ML-r2SCAN+rVV10 with HSE06 band edges gives fluorine substituting for selenium (F$_{Se}$) in WSe$_{2}$ in P6$_{3}$/mmc (remark: further charges may be stable) a donor level (+1/0) above E$_{v}$ of 0.7 eV.
ML-HSE06 gives gadolinium substituting for strontium (Gd$_{Sr}$) in Sr$_{2}$SiO$_{4}$ in P2$_{1}$/c (remark: further charges may be stable; 4f levels left out) a donor level (+1/0) above E$_{v}$ of 5.7 eV.